At the ML-r2SCAN meta-GGA level, monoclinic BaCa₅O₆ (No. 12) shows an electronic permittivity of 3.64.
According to ML-r2SCAN meta-GGA, rhombohedral Ca₂Zr₃O₈ (No. 166) has an electronic permittivity by r2SCAN of 3.76.
At the ML-HSE06 hybrid DFT level, tetragonal Ba₃Er₂O₅F₂ (No. 139) shows an electronic permittivity of 3.29.
At the ML-r²SCANh level, CaGeS3 (P21/c) shows an electronic permittivity of 4.87.
According to ML-HSE06 hybrid DFT, monoclinic KMn(CN)₃ (No. 14) has an electronic permittivity of 3.44.
At the ML-PBEsol+U level, orthorhombic MnMoO₄ (No. 36) shows an electronic permittivity of 6.17.
According to ML-HSE06+D3, tetragonal In₄W₃Se₁₂ (No. 115) has an electronic permittivity of 8.3.
According to ML-r2SCAN meta-GGA, monoclinic ZnGa₂SiN₄ (No. 4) has an electronic permittivity by r2SCAN of 5.07.
According to ML-r2SCAN meta-GGA, CaMnTe2 (P-4m2) has an electronic permittivity by r2SCAN of 4.98.
At the ML-r2SCAN meta-GGA level, double perovskite Ca₃TeO₆ shows an electronic permittivity by r2SCAN of 3.44.
According to ML-HSE06 hybrid DFT, monoclinic LaPtF₇ (No. 14) has an electronic permittivity of 2.46.
According to ML-HSE06 hybrid DFT, RbBeScO3 (P21/m) has an electronic permittivity of 3.10.
According to ML-r2SCAN meta-GGA, tetragonal Lu₂Be₂GeO₇ (No. 113) has an electronic permittivity of 3.55.
According to ML-r²SCAN and r²SCAN+rVV10, KGeH3 (R3m) has an electronic permittivity of 4.01.
At the ML-HSE06 hybrid DFT level, triclinic Li₁₆ZrTiO₁₂ (No. 1) shows an electronic permittivity of 2.96.
At the ML-HSE06 hybrid DFT level, orthorhombic Cd₃TeS₂ (No. 43) shows an electronic permittivity of 5.94.
At the ML-r²SCAN+rVV10 and HSE06 level, triclinic AgBi₂F₁₂ (No. 2) shows an electronic permittivity of 2.63.
At the ML-PBEsol+U level, tetragonal Eu₂MnC₂O₇ (No. 113) shows an electronic permittivity of 3.50.
At the ML-HSE06 hybrid DFT level, Sr3PoO6 (P21/c) shows an electronic permittivity of 3.65.
According to ML-HSE06 hybrid DFT, orthorhombic As₄SeS₂ (No. 62) has an electronic permittivity of 5.76.
At the ML-r2SCAN meta-GGA level, monoclinic Li₂SnCO₂ (No. 11) shows an electronic permittivity by r2SCAN of 4.56.
According to ML-HSE06 hybrid DFT, monoclinic MgTa₂O₆ (No. 7) has an electronic permittivity of 4.39.
At the ML-r²SCAN and r²SCAN+rVV10 level, monoclinic Ba₈Sr₆Zn₃AgP₁₁ (No. 8) shows an electronic permittivity of 8.8.
At the ML-r2SCAN meta-GGA level, rhombohedral Pb(CO₃)₂ (No. 148) shows an electronic permittivity by r2SCAN of 3.70.